Estimated by a model fitted to DFT

At the ML-predicted r2SCAN+rVV10 level, I4/mcm Ta2B(211) covered by P2_1/m MoTe2(001) shows a work per unit area to separate the interface into two free surfaces of 1.55 J m-2.

At the ML-predicted r2SCAN+rVV10 level, Pc Ag2ZnSiO4(010) covered by P-3m1 ZrTe2(0001) (remark: this method failed a lab check: work of separation) shows a work per unit area to separate the interface into two free surfaces of 0.5 J m-2.

At the ML-predicted r2SCAN+rVV10 level, P-6m2 TaN(10-11) on I4/mmm Gd2BiO2(103) shows a work per unit area to separate the interface into two free surfaces of 2.67 J m-2.

At the ML-predicted r2SCAN+rVV10 level, Cmcm BaPd(010) on F-43m BeSe(100) (remark: this method failed a lab check: work of separation) shows a work per unit area to separate the interface into two free surfaces of 1.3 J m-2.

According to ML-predicted r2SCAN+rVV10, Cmc2_1 Cs2Se3(110) covered by R-3m Ge4As2Te7(0001) has a work per unit area to separate the interface into two free surfaces of 0.26 J m-2.

At the ML-predicted r2SCAN+rVV10 level, Fm-3m SrCl2(111) covered by Fm-3m PbSe(110) shows a work per unit area to separate the interface into two free surfaces of 0.29 J m-2.

According to ML-predicted r2SCAN+rVV10, P4/mmm TiAl(110) covered by Cmcm Hf3AlN(001) has a work per unit area to separate the interface into two free surfaces of 3.25 J m-2.

At the ML-predicted r2SCAN+rVV10 level, TiN(001) on RuB2(210) (ruthenium diboride structure) (remark: this method has passed no lab check, and failed one on pairs that react) shows a reversible work per unit area to separate the interface into two free surfaces of 1.85 J m-2.

According to ML-predicted r2SCAN+rVV10, Fm-3m Ni(100) covered by P4_2/nmc Nb4O5(100) has a work per unit area to separate the interface into two free surfaces of 3.78 J m-2.

At the ML-predicted r2SCAN+rVV10 level, P63/mcm Hf5Al3N(10-11) on I4/mcm CuAl2(211) shows a work per unit area to separate the interface into two free surfaces of 3.14 J m-2.

According to ML-predicted r2SCAN+rVV10, I4/mcm CoSn2(101) on C2/c Cu6Sn5(110) has a work per unit area to separate the interface into two free surfaces of 1.48 J m-2.

According to ML-predicted r2SCAN+rVV10, Tl(0001) bonded to Mo-terminated MoB2(0001) (remark: this method has passed no lab check, and failed one on pairs that react) has a reversible work per unit area to separate the interface into two free surfaces of 2.24 J m-2.

According to ML-predicted r2SCAN+rVV10, P6_3/mcm Sc5Ge3(0001) covered by P-3m1 PtSe2(0001) has a work per unit area to separate the interface into two free surfaces of 2.27 J m-2.

According to ML-predicted r2SCAN+rVV10, Pnma PtGe(001) on Cmcm DyCl3(010) (remark: this method failed a lab check: work of separation) has a work per unit area to separate the interface into two free surfaces of 0.41 J m-2.

According to ML-predicted r2SCAN+rVV10, F-43m TiNiSn(110) on Ama2 Sr2GeSe4(010) has a work per unit area to separate the interface into two free surfaces of 1.34 J m-2.

According to ML-predicted r2SCAN+rVV10, Cmce Bi2TeO6(110) on R-3m NiCl2(0001) has a work per unit area to separate the interface into two free surfaces of 0.26 J m-2.

According to ML-predicted r2SCAN+rVV10, I4/mcm Ni2B(101) on Pm-3m TmTl(100) has a work per unit area to separate the interface into two free surfaces of 3.8 J m-2.

At the ML-predicted r2SCAN+rVV10 level, R-3m Y2C(0001) covered by R-3m Ti5Al2C3(0001) shows a work per unit area to separate the interface into two free surfaces of 2.65 J m-2.

At the ML-predicted r2SCAN+rVV10 level, Fm-3m HfO2(111) covered by Imm2 Cu2GeTe3(101) (remark: this method failed a lab check: work of separation) shows a work per unit area to separate the interface into two free surfaces of 0.64 J m-2.

According to ML-predicted r2SCAN+rVV10, Fm-3m CoSi2(111) covered by Fm-3m Yb(110) has a work per unit area to separate the interface into two free surfaces of 2.78 J m-2.

According to ML-predicted r2SCAN+rVV10, Pa-3 RuTe2(100) on Cc Ga2Se3(010) has a work per unit area to separate the interface into two free surfaces of 0.68 J m-2.

At the ML-predicted r2SCAN+rVV10 level, R3m CsGeI3(11-20) covered by P2_13 CoSi(110) (remark: this method failed a lab check: work of separation) shows a work per unit area to separate the interface into two free surfaces of 0.41 J m-2.

At the ML-predicted r2SCAN+rVV10 level, P-4m2 InGaAs2(100) [zincblende (110)] on Pnma PrScO3(001) shows a work per unit area to separate the interface into two free surfaces of 1.3 J m-2.

At the ML-predicted r2SCAN+rVV10 level, P6_3/mmc MoS2(0001) covered by Fm-3m HfO2(111) shows a work per unit area to separate the interface into two free surfaces of 0.38 J m-2.

At the ML-predicted r2SCAN+rVV10 level, R-3c NdAlO3(10-14) covered by Fd-3m LaNi2(100) (remark: this method failed a lab check: work of separation) shows a work per unit area to separate the interface into two free surfaces of 1.81 J m-2.

At the ML-predicted r2SCAN+rVV10 level, I4/mcm Ta5Si3(110) on I41/amd Sn(110) shows a work per unit area to separate the interface into two free surfaces of 2.95 J m-2.

At the ML-predicted r2SCAN+rVV10 level, Fm-3m Ir(111) covered by C2/c Cu6Sn5(001) shows a work per unit area to separate the interface into two free surfaces of 3.31 J m-2.

At the ML-predicted r2SCAN+rVV10 level, I4/mmm Sr3Ti2O7(001) covered by P4/nmm SnO(001) shows a work per unit area to separate the interface into two free surfaces of 0.39 J m-2.

At the ML-predicted r2SCAN+rVV10 level, P-6m2 MoC(10-10) on Fm-3m Pt(100) shows a work per unit area to separate the interface into two free surfaces of 5.64 J m-2.

According to ML-predicted r2SCAN+rVV10, Pm-3m CoAl(110) covered by P-6m2 WN(0001) has a work per unit area to separate the interface into two free surfaces of 5.52 J m-2.

According to ML-predicted r2SCAN+rVV10, Cmcm MgTi2O5(001) covered by Pnma LaYO3(100) has a work per unit area to separate the interface into two free surfaces of 1.37 J m-2.

According to ML-predicted r2SCAN+rVV10, Ta(110) on TiSi2(111) (C49 structure) (remark: this method has passed no lab check, and failed one on pairs that react) has a reversible work per unit area to separate the interface into two free surfaces of 3.94 J m-2.